Estimates, from a fitted model

ML-estimated volume per atom [Å^3]
P2$_{1}$/c Cs$_{2}$MgFeC$_{6}$N$_{6}$ = 18.0
BaTi(PO$_{4}$)$_{2}$ = 13.8
Pnma AgCu$_{2}$Se$_{2}$ = 18.9
BaAg$_{2}$P$_{4}$O$_{12}$ = 13.8
Ce4Ba2As5 = 30
ordered K$_{0.5}$Li$_{0.5}$Ge$_{2}$H$_{3}$O$_{3}$ = 13.3
Er$_{2}$Ni$_{12}$P$_{7}$ = 12.4
LiNb$_{3}$Ir = 16.4
PbAsO$_{2}$I = 21
K$_{2}$BiBr$_{3}$I$_{2}$ = 38
Pna2$_{1}$ Cl$_{5}$CoH$_{15}$N$_{5}$Yb = 11.9
P2/c Nd$_{2}$Te$_{7}$Br$_{2}$O$_{17}$ = 17.2
NaLaV$_{4}$O$_{12}$ = 13.9
K$_{2}$Na$_{10}$GaAs$_{5}$ = 27
LiFeRuCl$_{4}$O = 20
HoCoN$_{2}$ = 12.1